Estimates, from a fitted model

# ML-estimated formation energy [eV/atom]
Al4Zr: -0.42
Na$_{3}$SeO$_{3}$N: -1.25
Sn$_{5}$Pd$_{6}$: -0.58
Au$_{5}$P$_{3}$: -0.03
Ho$_{15}$Mn$_{2}$Sb$_{9}$As$_{2}$: -1.11
Y$_{0.1}$SrCe$_{0.9}$O$_{2.975}$: -3.53
cubic Tl$_{4}$Bi$_{3}$ (space group I$\bar{4}$3d): -0.02
Mn$_{2}$InB$_{2}$: -0.24
Cs$_{3}$N: -0.11
ScBr$_{3}$: -1.99
YbSi2: -0.55
BSe: -0.39
NI$_{3}$: 0.35
Sr3N2: -0.70
SrV$_{2}$Mo$_{2}$O$_{12}$: -2.33
La3In4Fe3S15: -1.26
Ag8GeO6: -0.51
Nb$_{2}$CuAl: -0.25
Zn2Bi3Nb9Se29: -0.72
LiGe$_{2}$Pd$_{4}$O$_{8}$F$_{5}$: -1.47
YbTa3O9: -3.31
Ba$_{2}$Pd$_{17}$: -0.22
Ho$_{2}$Ag$_{2}$PdBr$_{10}$: -1.36
GeSb$_{2}$: -0.03
CoAs$_{0.98}$Sb$_{0.02}$: -0.31
MoFe7: 0.03
NiPt$_{2}$: -0.07
monoclinic AgCPO (space group P2$_{1}$/m): -0.38
SrSb2Se4 (space group C2/m): -0.79
Ga$_{3}$Hg: -0.01
DyOF: -4.22
K$_{2}$PdBr$_{3}$Cl$_{3}$: -1.22